At the ML-r2SCAN with HSE06 band edges level, Sc5Si3/GaN(10-10) (remark: this method failed a lab check) shows an electron barrier of 0.7 eV.
According to ML-r2SCAN with HSE06 band edges, CrB/F-terminated diamond(110) (remark: this method failed a lab check) has an electron barrier of 1.0 eV.
According to ML-r2SCAN with HSE06 band edges, LaZn4/3C-SiC(100) (remark: this method failed a lab check) has an electron barrier of 0.5 eV.
At the ML-r2SCAN with HSE06 band edges level, VB2/Ge(100) (remark: this method failed a lab check) shows an electron barrier of 0.6 eV.
According to ML-r2SCAN with HSE06 band edges, TaPd3/InAlAs2(110) (remark: this method failed a lab check) has an electron barrier of 0.5 eV.
According to ML-r2SCAN with HSE06 band edges, CuS2/c-BN(110) (remark: this method failed a lab check) has an electron barrier of 3.1 eV.
At the ML-r2SCAN with HSE06 band edges level, ZrCr2 on CdZnTe2(001) (remark: this method failed a lab check) shows an electron barrier of 0.7 eV.
At the ML-r2SCAN with HSE06 band edges level, RhTe/ZnO(000-1) (remark: this method failed a lab check) shows an electron barrier of 1.4 eV.
At the ML-r2SCAN with HSE06 band edges level, Pt2Te3 on AlN(000-1) (remark: this method failed a lab check) shows an electron barrier of 3.8 eV.
According to ML-r2SCAN with HSE06 band edges, Zr2Cu/Ge(100) (remark: this method failed a lab check) has an electron barrier of 0.4 eV.
According to ML-r2SCAN with HSE06 band edges, ZrB2/AlN(10-10) (remark: this method failed a lab check) has an electron barrier of 2.6 eV.
According to ML-r2SCAN with HSE06 band edges, Mo2B on AlGaN2(10-10) (remark: this method failed a lab check) has an electron barrier of 1.7 eV.